None of the values below was calculated or measured; each is a machine-learned estimate of what the named method would yield. Some random noise has been added.

As for a film of Ca(001) on Hf-ended HfB2(0001) (aluminium diboride structure) with O impurities at 4.3e14 cm⁻² at the interface (remark: this method has passed no lab check, and failed one on pairs that react), the relaxed work of separation with surrogate r2SCAN+rVV10 comes out at 1.37 J/m2.
The value we adopt for the surrogate HSE06 binding energy of a pair of adjacent defects in GeO2 (P3121) comprising the Pd_Ge substitutional defect and the Ge monovacancy (remark: all defects neutral) is 3.8 eV.
The surrogate HSE06 functional places the binding energy (neutral pair relative to its separate neutral parts, positive if bound) for a single F atom replacing Si and substitutional Sc on the Si site in adjacent positions in the SiGe, ordered as zinc blende (the real alloy is random) lattice at 2.1 eV.
At the surrogate HSE06 level, the binding energy (energy released when two neutral defects form a neutral pair) for litharge-type SnO with the N-on-O substitution sitting right next to a single Mg atom replacing Sn is about 0.49 eV.
With the surrogate r2SCAN functional, the dopant segregation energy for one Bi atom in place of a host Si atom at the buried interface of Gd (hcp)-covered Si(001) (remark: an idealized interface) works out to -2.5 eV.
Here the relaxed work of separation (impurity left on the energetically preferred surface) for the Co(0001)-on-LaScO3(100) (orthorhombic perovskite structure) interface carrying O at an areal density of 2.9 nm^-2 (remark: not checked against measurements) is given by surrogate r2SCAN as about 1.5 J/m².
The neutral complex binding energy for Ti at an interstitial site next to a single Sb atom replacing Ge in germanium, according to surrogate HSE06, is 0.63 eV.
Estimated pair binding strength (energy by which the neutral pair lies below its separate neutral constituents) for Si2N2O containing interstitial Ru and substitutional vanadium on the N site as nearest neighbours (surrogate HSE06): about 2.7 eV.
For the Pd(001)/NaTaO3(120) (orthorhombic perovskite structure) interface with a sheet density of 1.4e15 B atoms per cm² (remark: this method failed a lab check: a work of adhesion's change between two substrates), the work of separation after relaxation expected from surrogate r2SCAN+rVV10 is 1.32 J/m2.
The surrogate r2SCAN data give the bulk-to-interface transfer energy (dopant energy at the best interface site minus that in the semiconductor) for the Al_Si substitutional defect at the interface of Si(001) with an overlayer of Sc (remark: an idealized interface) as about -1.1 eV.
The short answer is that the surrogate HSE06 pair dissociation energy (energy needed to split the neutral pair into isolated neutral defects) for the Ni_i defect immediately neighbouring the Zn_Si substitutional defect in silicon is 1.6 eV.
Applied to a film of Ru(0001) on TiO2(110) (rutile structure) with H at a coverage of 2/3 ML at the interface (remark: this method failed a lab check: a work of adhesion's change between two substrates), surrogate r2SCAN+rVV10 gives the work of separation as 0.9 J/m2.
For Sc at an interstitial site placed at the VIr3 (relaxed from COD 1538096)-on-SiGe(110) interface (remark: an idealized interface), surrogate r2SCAN gives the interfacial segregation energy as -2.2 eV.
Method: surrogate r2SCAN; property: segregation energy; structure: the TiN/Si(111) heterointerface hosting the Zn-on-Si substitution (remark: an idealized interface); value: about -1.8 eV.
For the segregation energy per dopant atom for Zn at a site normally held by Si at the SiGe(001) face beneath a layer of amorphous Si0.6Ca0.4O1.16N0.29 (remark: an idealized interface; a learned potential made the glass), the surrogate r2SCAN value is 0.12 eV.
System: the NiAl(110)/WSi-ended W5Si3(110) (W5Si3 structure) boundary decorated with F at a coverage of 0.58 ML (remark: this method has passed no lab check, and failed one on pairs that react); functional: surrogate r2SCAN+rVV10; relaxed separation work: about 0.6 J/m2.
Using surrogate HSE06, we find that the neutral-pair binding energy for a vacancy left by a missing S atom with the C_S substitutional defect as its nearest neighbour in ZnS is about 3.4 eV.
The surrogate r2SCAN segregation energy for substitutional Bi on the Si site at the boundary between Si(001) and a film of amorphous HfO2 (remark: an idealized interface; a learned potential made the glass) is -0.3 eV.
